Surrogate-model predictions

Task: estimate the ML-estimated r2SCAN+rVV10 result for FeCo(110) (Pm-3m)/Co$_{2}$MnSi(211) (Fm-3m).
Answer: work of separation 4.23 J m-2

Q: What does ML-estimated r2SCAN+rVV10 give for Ni(111) (Fm-3m)/Zr$_{5}$Te$_{4}$(110) (I4/m)?
A: The work of separation is 2.16 J m-2.